Predictions of a model fitted to DFT for known or invented materials (not simulated directly).

According to ML-r2SCAN+rVV10, the (10-1) facet of Ca3Ga3N5 (calcium gallium nitride) [P-1] has an ionization energy of 3.51 eV.
At the ML-r2SCAN level, the (010) surface of Sc3Ga5O12 [P-1] shows an ionization energy of 6.89 eV.
According to ML-r2SCAN, K3Li3Nb4Sb2O12F12 (20-1) [C2/c] has an ionization energy of 6.73 eV.
According to ML-r2SCAN, the (110) facet of Li2CaP2 (lithium calcium phosphide) [I4/mmm] has an ionization energy of 3.23 eV.
At the ML-r2SCAN level, the (010) surface of Pb3GeS4 [Pm] shows an ionization energy of 4.81 eV.
According to ML-r2SCAN, the (10-14) surface of NaLuSe2 [R-3m] has an ionization energy of 5.25 eV.
At the ML-r2SCAN level, the (010) facet of ZrO2 (zirconium oxide) [Pbca] shows an ionization energy of 7.55 eV.
At the ML-r2SCAN+D4 level, GeI2 (10-10) [P6_3/mmc] shows an ionization energy of 5.82 eV.